Machine-learning estimates, not calculations

{"formula": "corundum (alumina)", "case": "defect pair of a substitutional calcium impurity at the aluminum site and nitrogen in an interstitial position", "xc": "estimated HSE06 hybrid DFT", "binding energy (positive if they attract) (Ca_Al(-1) + N_i(-1) → Ca_Al–N_i(-2)) [eV]": -0.28}
{"formula": "m-hafnium oxide", "case": "defect pair of a substitutional tellurium impurity at the oxygen site and fluorine in an interstitial position", "xc": "ML-estimated HSE06 hybrid DFT", "binding energy (positive if they attract) (Te_O(+6) + F_i(0) → Te_O–F_i(+6)) [eV]": 1.69}
{"formula": "3C-silicon carbide", "sg": "F-43m, cubic", "case": "defect pair of a substitutional oxygen impurity at the carbon site and beryllium in an interstitial position", "xc": "surrogate HSE06 hybrid DFT", "binding energy (positive if they attract) (O_C(0) + Be_i(+2) → O_C–Be_i(+2)) [eV]": 1.53}